Estimates, from a fitted model

Columns: ML-estimated melting point [kelvin]; ML-estimated volume per atom [Å³]; ML-estimated enthalpy of formation from the elements [eV/atom]; ML-estimated Debye temperature [K]
Cs3MnNb4O15, 1214 16.75 -2.50 298
Cr1.7Ga0.3O3, 2272 9.76 -2.35 666
Rb1.57Cs0.43TeBr6, 933 35.5 -1.16 127
C2/m Sc3SnTe2, 1959 25.4 -1.20 269
Dy2Se3, 1923 25.4 -2.10 235
K2SBr6, 768 30.6 -0.91 150
ClZn2, 670 21.2 -0.66 225
Pd2Co, 1580 13.71 -0.04 333
La3PO7, 2206 14.81 -3.60 392
CeScS3, 1901 21.7 -2.33 332
Gd2TeS2, 1872 27.3 -2.14 222
Ho26Si9Ni8, 1401 23.0 -0.64 251
Sr4Si7, 1441 24.0 -0.43 369
PPbO3, 1167 14.62 -2.03 269
LuZr4Sb7, 1827 23.8 -0.85 283
Sc2Re4W3, 2666 16.35 -0.19 320